ML-r²SCAN predicts that HfTi10C5 in Cmce has an intraband plasma frequency of 2.61 eV.

ML-r²SCAN with hybrid band edges predicts that the a-Tm0.9Sc0.1O1.5/InAlAs2 interface (remark: a learned potential made the glass; this method failed a lab check; 4f levels left out) has a conduction band offset (CBO, Tm0.9Sc0.1O1.5 relative to InAlAs2) of 1.70 eV.